Surrogate-model predictions

P63/mmc Ti2AlC(0001) on I4/mcm CoSn2(110) / surrogate r²SCAN+rVV10 / work of separation: 3.53 J/m²
Fm-3m Xe(110) on P42/nmc HfO2(100) / surrogate r²SCAN+rVV10 / work of separation: 0.24 J/m²
TaMoN(001) on top of YZn(110) / surrogate r²SCAN+rVV10 / work of separation: 2.17 J/m²
PaAs(100) on top of AuSn(10-11) / surrogate r²SCAN+rVV10 / work of separation: 1.62 J/m²
Pm-3m CsAu(110) on Pm-3m CsPbBr3(110) / surrogate r²SCAN+rVV10 / work of separation: 0.35 J/m²
Co<sub>2</sub>MnSi(111) on top of LaH<sub>2</sub>(111) / surrogate r²SCAN+rVV10 / work of separation: 3.24 J/m²
Ti<sub>2</sub>AlN(0001) on top of ScPt<sub>3</sub>(100) / surrogate r²SCAN+rVV10 / work of separation: 5.83 J/m²
Fm-3m Au(100) on Ibam V6Si5(110) / surrogate r²SCAN+rVV10 / work of separation: 2.95 J/m²
Au(100) on top of AuZn(100) / surrogate r²SCAN+rVV10 / work of separation: 2.69 J/m²
Ti<sub>3</sub>Se<sub>4</sub>(10-10) on top of FePt(100) / surrogate r²SCAN+rVV10 / work of separation: 2.76 J/m²
LiPb(10-11) on top of Ni<sub>2</sub>B(211) / surrogate r²SCAN+rVV10 / work of separation: 2.21 J/m²
NbP(103) on top of Al(100) / surrogate r²SCAN+rVV10 / work of separation: 2.23 J/m²
TiGe<sub>2</sub>(001) on top of RuAl(100) / surrogate r²SCAN+rVV10 / work of separation: 5.15 J/m²
P-3m1 BaMg2As2(10-11) on Fm-3m SrS(100) / surrogate r²SCAN+rVV10 / work of separation: 0.84 J/m²
AlP(110) on top of VS<sub>4</sub>(11-1) / surrogate r²SCAN+rVV10 / work of separation: 0.26 J/m²
PdTe<sub>2</sub>(0001) on top of MgCu<sub>2</sub>(100) / surrogate r²SCAN+rVV10 / work of separation: 1.73 J/m²
Im-3m K(110) on P42/mnm V8N(100) / surrogate r²SCAN+rVV10 / work of separation: 1.02 J/m²
Ag<sub>2</sub>BaGeS<sub>4</sub>(100) on top of PrNbO<sub>4</sub>(22-1) / surrogate r²SCAN+rVV10 / work of separation: 0.91 J/m²
ScNi<sub>2</sub>(100) on top of W<sub>2</sub>C(111) / surrogate r²SCAN+rVV10 / work of separation: 4.51 J/m²
MgWO<sub>4</sub>(010) on top of Ca<sub>4</sub>Sb<sub>2</sub>O(001) / surrogate r²SCAN+rVV10 / work of separation: 0.89 J/m²
MgB<sub>2</sub>(10-10) on top of WTe<sub>2</sub>(001) / surrogate r²SCAN+rVV10 / work of separation: 1.22 J/m²
PtTe<sub>2</sub>(0001) on top of NdZn(111) / surrogate r²SCAN+rVV10 / work of separation: 1.96 J/m²
V-ended cubic perovskite-structured SrVO<sub>3</sub>(001) covered by Ca(001) / surrogate r²SCAN+rVV10 (remark: this method has passed no lab check, and failed one on pairs that react) / work of separation: 2.35 J/m²
KErTe<sub>2</sub>(10-11) on top of Mg<sub>3</sub>Sb<sub>2</sub>(10-11) / surrogate r²SCAN+rVV10 / work of separation: 0.58 J/m²
CuAu<sub>3</sub>(111) on top of LaPt<sub>2</sub>(111) / surrogate r²SCAN+rVV10 / work of separation: 2.82 J/m²
CaS(100) on top of BaTe(100) / surrogate r²SCAN+rVV10 / work of separation: 0.39 J/m²
CaAg(001) on top of 6H SiC(10-10) / surrogate r²SCAN+rVV10 (remark: this method failed a lab check: work of separation) / work of separation: 2.67 J/m²
Fm-3m ZrB12(111) on C2/m MnPS3(001) / surrogate r²SCAN+rVV10 (remark: this method failed a lab check: work of separation) / work of separation: 0.96 J/m²
Ag(111) on LiYF4(101) (scheelite structure) / surrogate r²SCAN+rVV10 (remark: this method failed a lab check: a work of adhesion's change between two substrates) / work of separation: 0.39 J/m²
LaTe(100) on top of Ti<sub>2</sub>GaC(0001) / surrogate r²SCAN+rVV10 / work of separation: 2.02 J/m²
Nb<sub>3</sub>Te<sub>4</sub>(10-10) on top of CaSb<sub>2</sub>O<sub>6</sub>(10-12) / surrogate r²SCAN+rVV10 (remark: this method failed a lab check: work of separation) / work of separation: 1.73 J/m²
V<sub>8</sub>N(100) on top of Nd<sub>2</sub>O<sub>2</sub>Se(0001) / surrogate r²SCAN+rVV10 (remark: this method failed a lab check: work of separation) / work of separation: 2.2 J/m²